This document contains no calculations or measurements, only machine-learned estimates of what each named method would give. Some random noise has been added.

The predicted pair binding energy (energy of the isolated neutral defects minus that of the neutral pair) for an interstitial O atom adjacent to the N-on-O substitution in SnO (P4/nmm), using surrogate HSE06, is 0.6 eV.
This section concerns the TiAl(101)/Ti-ended 211 MAX-type Ti2SnC(0001) stack with Cr at 5.8 atoms per nm² between the layers (remark: this method has passed no lab check, and failed one on pairs that react), whose separation energy per unit area (after relaxation, impurity kept on the side that minimizes the energy) in surrogate r2SCAN+rVV10 is 3.21 J/m2.
The incremental binding energy (separate cluster and interstitial minus the combined complex, all neutral) obtained with surrogate HSE06 for the Cr_i defect trapped by a dopant-vacancy complex of composition Be2V in Ge is 2.3 eV.
In this work, the binding energy (neutral pair relative to its separate neutral parts, positive if bound) for a defect pair in HfZrO4 (Pc) with substitutional Cr on the Hf site next to one Pt atom in an interstitial position at the surrogate HSE06 level is 4.9 eV.
According to surrogate HSE06, the neutral-pair binding energy (positive when the pair is more stable than its separate neutral parts) for a pair of adjacent defects in wurtzite GaN comprising one Cr atom in place of a host Ga atom and As on the N sublattice equals 1.3 eV.
For Pt(111) on ReO3(110) (rhenium trioxide structure) with H at 0.29 monolayer coverage between them (remark: this method has passed no lab check, and failed one on pairs that react), the surrogate r2SCAN+rVV10 work of separation is 0.69 J/m².
In surrogate HSE06, the binding energy (separated minus paired, all defects neutral) associated with a complex of one Co atom in place of a host C atom and interstitial Li at nearest-neighbour separation in C (Fd-3m) is 3.6 eV.
Surrogate HSE06 binding energy (energy released when two neutral defects form a neutral pair) for SiGe (F-43m) containing substitutional Cd on the Si site and a single Sc interstitial as nearest neighbours: 2.40 eV.
Turning to the Ce monovacancy paired with an empty Ce lattice site at nearest-neighbour distance in fluorite CeO2, the surrogate HSE06 neutral-pair binding energy amounts to -0.49 eV.
The surrogate r2SCAN number for the segregation energy (energy change on moving the dopant from inside the semiconductor to its most stable interface site) of Hf5Ge3 on Si(001) with an extra Nb atom between lattice sites at the interface (remark: an idealized interface) is -3.9 eV.
